non-crystalline (Ge₀.₇₃Hf₀.₂₇)O₂ by ML-r2SCAN+rVV10 (remark: a learned potential made the glass) => mass density 5.2 g/cm3
non-crystalline Ge-Ti-Al-Sr-O (cation ratio Ge:Ti:Al:Sr = 57:21:15:7) by ML-r2SCAN+rVV10 (remark: a learned potential made the glass) => mass density 3.9 g/cm3
non-crystalline zirconium-selenium-sulfur (33 at.% Zr, 43 at.% Se and 24 at.% S) by ML-r2SCAN+rVV10 (remark: a learned potential made the glass) => mass density 4.8 g/cm3
amorphous titanium-cobalt-gallium (60 at.% Ti, 25 at.% Co and 15 at.% Ga) by ML-r2SCAN (remark: a learned potential made the glass) => mass density 6.0 g/cm3